Approximate values: calculated results with some random noise added.

Property: E(+1/0) - E_VBM; system: the H_{i}–V_{C} pair in 4H-silicon carbide; approximate r²SCAN value: 1.9 eV.
The E_bind for B_{Al} (q = 0) + Li_{Al} (q = -1) → (B_{Al}–Li_{Al}) (q = -1) (energy cost of separating the pair) for the Li_{Al}–B_{Al} pair in w-aluminum nitride, according to approximate PBE0, is about 0.2 eV.
The approximate r²SCAN data give the segregation energy relative to bulk germanium for Ga in place of Ge or Si at the interface of Ge on Si(111) (1.95×10¹⁴ per cm²) as about 0.1 eV.
Entry for In for Si in plane 4 (site 1, with 4 Si as neighbours) at a contact of amorphous Ti0.50Si0.50 on Si, sample 11: approximate HSE06+SOC ΔΦ_Bn = about 0.44 eV.
Approximate HSE | migration of the tungsten interstitial in fluorite-type calcium fluoride (Fm-3m, no. 225, charge state +2) (remark: 4 of the search's elastic bands or relaxations gave no result, which could hide a lower path; r2SCAN's barrier changed by -0.58 eV from the smaller supercell to the larger, so it may not be converged in the cell's size; The program warned of excitonic_instability at the lowest form or on the highest hop, so an electronic state may not be the lowest; At the highest saddle the closed shell isn't the lowest electronic state) | 3D migration barrier | 3.2 eV
